Values estimated by a neural network for materials that may not exist (not simulated directly).

We ran ML-HSE06 on beryllium strontium tin arsenide (BeSrSn₂As₄) in I4̄2m, tetragonal and found that its predicted bandgap energy is 0.10 eV.
When a Ba₀.₅Ca₀.₅Zr₀.₂₅Sn₀.₇₅O₃/AgTaO₃ heterostructure grown on BiInO₃(001) is calculated with an ML model of a dielectric-dependent hybrid + spin-orbit coupling (remark: this method failed a lab check), the valence-band offset (Ba₀.₅Ca₀.₅Zr₀.₂₅Sn₀.₇₅O₃ minus AgTaO₃) is -1.06 eV.
We ran an ML model of a dielectric-dependent hybrid + spin-orbit coupling on a Sr₀.₅Pb₀.₅TiO₃/LaAl₀.₇₅Y₀.₂₅O₃ heterostructure grown on SrTiO₃(001) (remark: this method failed a lab check) and found that its conduction-band offset (LaAl₀.₇₅Y₀.₂₅O₃ minus Sr₀.₅Pb₀.₅TiO₃) is 2.65 eV.
When ordered AlTeI₀.₅Br₀.₅ in Cm, monoclinic (T = 300 K) is calculated with ML-r²SCAN+rVV10, the monoisotopic lattice thermal conductivity is 2.05 W/mK.
When a TeO₂(101)/Sb₂Se₃(100) heterostructure is calculated with ML-r²SCAN+rVV10 with HSE06 band edges, the valence-band offset (TeO₂ minus Sb₂Se₃) is -1.54 eV.
We ran ML-r2SCAN on amorphous SiO₂/HfO₂ with a dipole layer of Mo oxide (10.9×10¹⁴ cations/cm²) (remark: a learned potential made the glass; this method failed a lab check; the HfO2 is largely crystalline) and found that its Vth change is -0.245 V.
We ran an ML model of the study of a defect (r²SCAN, against HSE06's band edges, with one trapped carrier's self-interaction removed) on the point defect Mo_Al in alumina in C2/m, monoclinic (remark: further charges may be stable) and found that its defect formation energy for a midgap Fermi level, minimized over the allowed atomic chemical potentials is 1.30 eV.
We ran ML-r2SCAN on FeCo6Os in P-6m2 and found that its average linear thermal expansion coefficient at room temperature is 11.6 ppm/°C.
When (Te,La)Ox-inserted amorphous SiO₂/HfO₂ (inserted cations: 75% Te, 25% La) is calculated with ML-r2SCAN (remark: a learned potential made the glass; this method failed a lab check; the HfO2 is largely crystalline), the Vth change is -0.728 V.
We ran ML-r2SCAN on the barium indium tantalate (1 1 0) surface in Fm3̄m, cubic and found that its ΔE_OH* (r2SCAN) is -0.37 eV.
When melt-quenched amorphous Si₀.₅₅Hf₀.₃Sr₀.₁₅Ox is calculated with ML-r²SCAN+rVV10 (remark: a learned potential made the glass), the ΔEf is -3.26 eV per atom.
When Lu2Zr4O11 in Pmmn is calculated with ML-HSE06, the ε_inf is 4.39.
When PdTe(101̄0) on top of AlN(112̄0) is calculated with ML-r²SCAN+rVV10 with HSE06 band edges (remark: this method failed a lab check), the n-type barrier height is 3.26 eV.
When a β-(In₀.₂₅Ga₀.₇₅)₂O₃/β-Al₀.₅In₀.₂₅Ga₁.₂₅O₃ heterostructure grown on β-Al₀.₅In₀.₂₅Ga₁.₂₅O₃(001) is calculated with an ML model of a dielectric-dependent hybrid + spin-orbit coupling (remark: this method failed a lab check), the conduction-band offset (β-Al₀.₅In₀.₂₅Ga₁.₂₅O₃ minus β-In₀.₅Ga₁.₅O₃) is 0.50 eV.
We ran ML-r2SCAN on RhSrAtO₆ in P312, trigonal and found that its mh* is 4.8 m0.
When K2PaF7 in C2/c is calculated with ML-HSE06, the predicted bandgap energy is 6.31 eV.